# ML estimates for known or invented materials (not first-principles results)

When Re(0001) on C(110) (diamond structure) is calculated with ML-r2SCAN+rVV10 (remark: this method failed a lab check), the ideal work of separation is 5.39 J/m2.